{"formula": "SiMoRe2N6", "sg": "#160", "xc": "ML-r2SCAN meta-GGA", "r2SCAN-BTE orientationally averaged lattice thermal conductivity at 300 K in the isotopically pure limit [W/m·K]": 113}